Surrogate-model predictions

1. cubic ZnTe, complex of Ga substituting for Te and the Cd-on-Zn substitution at nearest-neighbour separation: ML-estimated HSE06 (remark: shallow levels aren't counted) position of the 0/-1 level above the VBM 0.61 eV
2. hafnon, HfSiO4, nearest-neighbor pair of interstitial H and Fe replacing a Si atom: estimated HSE06 (remark: shallow levels aren't counted) transition level above valence band (-1/-3) 5.83 eV
3. tetragonal SrTiO3, Al substituting for Ti in the first coordination shell of the Re-on-Ti substitution: ML-estimated HSE06 (remark: shallow levels aren't counted) energy of the +1/0 transition above the valence band top 2.65 eV
4. monoclinic HfO2, complex of a single Nb atom replacing Hf and Be at a site normally held by Hf at nearest-neighbour separation: estimated HSE06 (remark: shallow levels aren't counted) transition level above valence band (-1/-2) 4.31 eV